Estimates for ideal, clean interfaces

With surrogate r²SCAN+rVV10, we obtain for Pm-3m SrTl(100) on P-3m1 La2O3(0001) (remark: this method failed a lab check: work of separation) an interfacial work of separation of 0.77 J/m^2.
With surrogate r²SCAN+rVV10, we obtain for Pt(100) (Fm-3m) on a ZrTe5(010) (Cmcm) substrate an interfacial work of separation of 1.77 J/m^2.
With surrogate r²SCAN+rVV10, we obtain for Mg3Sb2(01-11) (P-3m1) on a BaGeO3(001) (P212121) substrate an interfacial work of separation of 0.42 J/m^2.
Calculations on NbAs(001) (I41md) on a C(0001) (P63/mmc) substrate with surrogate r²SCAN+rVV10 yield an interfacial work of separation of 1.39 J/m^2.